Surrogate-model predictions

1. Im3̄m W(110) grown on Fm3̄m Ag(100): ML-estimated r²SCAN+rVV10 work of separation 3.14 J/m²